Machine-learning estimates for known or invented materials (not calculations):

crystal  symmetry  system  functional  energy to exchange two nearby atoms [eV]
titanium vanadium sulfide TiVS₃  R-3  V and S on each other's sites, charge: 0  ML-r2SCAN meta-GGA  6.61